Estimated by a model fitted to DFT

Task: estimate the ML-DFT-HSE06 result for interstitial zinc diffusion in ZrSiO4 (space group I41/amd) (zircon-type, net charge 0).
Answer: migration barrier 0.39 eV

Q: What does estimated DFT-r2SCAN give for the bromine–vacancy pair moving on the oxygen sublattice in In2O3 (space group Ia-3) (bixbyite, triply positive)?
A: The migration barrier is 1.98 eV.